Machine-learning estimates, not calculations

Formula & Method & Work of separation [J m-2] \\
\hline
Pnma Ca3SiO(100) on Cmce P(010) & ML-r2SCAN+rVV10 & 1.17 \\
Cmce Ga(001) on Fm-3m ZrN(100) & ML-r2SCAN+rVV10 & 1.63 \\